# Output of a DFT surrogate for real and hypothetical materials

Calculations on amorphous Ca53Pb47 oxide with ML-DFT-r2SCAN (remark: a learned potential made the glass) yield a static dielectric constant of 16.6. Calculations on a-LaBOx (La:B = 52:48) with ML-DFT-r2SCAN (remark: a learned potential made the glass) yield a static dielectric constant of 15.7. Calculations on a-Si0.48Mg0.27Y0.25Ox with ML-DFT-r2SCAN (remark: a learned potential made the glass) yield a static dielectric constant of 9.1. With ML-DFT-r2SCAN, we obtain for amorphous In60Sn25Cu15 oxide (remark: a learned potential made the glass) a static dielectric constant of 15.8. Calculations on amorphous Sn31In11Se52Te6 with ML-DFT-r2SCAN (remark: a learned potential made the glass) yield a static dielectric constant of 29.0. With ML-DFT-r2SCAN, we obtain for a-Si-La-Ge-O-N (cation ratio Si:La:Ge = 70:26:4, N/(N+O) = 0.19) (remark: a learned potential made the glass) a static dielectric constant of 10.2. Calculations on amorphous La39Sr31Hf30 oxide with ML-DFT-r2SCAN (remark: a learned potential made the glass) yield a static dielectric constant of 19.5. Calculations on a-SnTeHfOx (Sn:Te:Hf = 57:40:3) with ML-DFT-r2SCAN (remark: a learned potential made the glass) yield a static dielectric constant of 15.8. With ML-DFT-r2SCAN, we obtain for a-B-W-Si-O-N (cation ratio B:W:Si = 47:46:7, N/(N+O) = 0.48) (remark: a learned potential made the glass) a static dielectric constant of 10.5. With ML-DFT-r2SCAN, we obtain for amorphous Hf74Mg26 oxide (remark: a learned potential made the glass) a static dielectric constant of 17.6. Calculations on a-Ca-Si-O-N (cation ratio Ca:Si = 51:49, N/(N+O) = 0.17) with ML-DFT-r2SCAN (remark: a learned potential made the glass) yield a static dielectric constant of 10.1. Calculations on a-Zr–Te (46 at.% Zr and 54 at.% Te) with ML-DFT-r2SCAN (remark: a learned potential made the glass) yield a static dielectric constant of 19.9. With ML-DFT-r2SCAN, we obtain for amorphous As51Te49 (remark: a learned potential made the glass) a static dielectric constant of 24.7. Calculations on a-Si0.36Sn0.3Zn0.22Ga0.12Ox with ML-DFT-r2SCAN (remark: a learned potential made the glass) yield a static dielectric constant of 9.4. Calculations on a-Zr–Ge–As–Se (34 at.% Zr, 31 at.% Ge, 20 at.% As and 15 at.% Se) with ML-DFT-r2SCAN (remark: a learned potential made the glass) yield a static dielectric constant of 20.7. Calculations on a-Ta0.73Ga0.1In0.11Sn0.06Ox with ML-DFT-r2SCAN (remark: a learned potential made the glass) yield a static dielectric constant of 16.9. With ML-DFT-r2SCAN, we obtain for amorphous La64Si36 oxynitride with 10% N (remark: a learned potential made the glass) a static dielectric constant of 18.7. With ML-DFT-r2SCAN, we obtain for amorphous Hf82Si14Sc4 oxynitride with 31% N (remark: a learned potential made the glass) a static dielectric constant of 20.1. Calculations on a-Sr0.58Y0.42Ox with ML-DFT-r2SCAN (remark: a learned potential made the glass) yield a static dielectric constant of 15.2. Calculations on amorphous Si11As10Ge7S72 with ML-DFT-r2SCAN (remark: a learned potential made the glass) yield a static dielectric constant of 5.62. Calculations on a-TeNbOx (Te:Nb = 87:13) with ML-DFT-r2SCAN (remark: a learned potential made the glass) yield a static dielectric constant of 25.7. Calculations on a-As–Sb–Te (62 at.% As, 15 at.% Sb and 23 at.% Te) with ML-DFT-r2SCAN (remark: a learned potential made the glass) yield a static dielectric constant of 27.9. Calculations on a-Sn0.68Ba0.32Ox with ML-DFT-r2SCAN (remark: a learned potential made the glass) yield a static dielectric constant of 13.7. With ML-DFT-r2SCAN, we obtain for a-SiTaOx (Si:Ta = 88:12) (remark: a learned potential made the glass) a static dielectric constant of 4.64. With ML-DFT-r2SCAN, we obtain for a-Ti0.55Pb0.45Ox (remark: a learned potential made the glass) a static dielectric constant of 26.9. With ML-DFT-r2SCAN, we obtain for a-Si-Mg-O-N (cation ratio Si:Mg = 95:5, N/(N+O) = 0.2) (remark: a learned potential made the glass) a static dielectric constant of 4.93. Calculations on amorphous aluminum boron oxide (B/(Al+B) = 0.09) with ML-DFT-r2SCAN (remark: a learned potential made the glass) yield a static dielectric constant of 8.1. With ML-DFT-r2SCAN, we obtain for amorphous Hf89Ta7La4 oxide (remark: a learned potential made the glass) a static dielectric constant of 19.6. With ML-DFT-r2SCAN, we obtain for a-Sc0.72Ta0.28Ox (remark: a learned potential made the glass) a static dielectric constant of 21.0. Calculations on a-Mg-Ga-Si-O-N (cation ratio Mg:Ga:Si = 42:36:22, N/(N+O) = 0.28) with ML-DFT-r2SCAN (remark: a learned potential made the glass) yield a static dielectric constant of 10.2. Calculations on a-Ca-Y-O-N (cation ratio Ca:Y = 77:23, N/(N+O) = 0.44) with ML-DFT-r2SCAN (remark: a learned potential made the glass) yield a static dielectric constant of 17.0. With ML-DFT-r2SCAN, we obtain for amorphous Ta33Zn32Sn21Mo14 oxide (remark: a learned potential made the glass) a static dielectric constant of 16.1.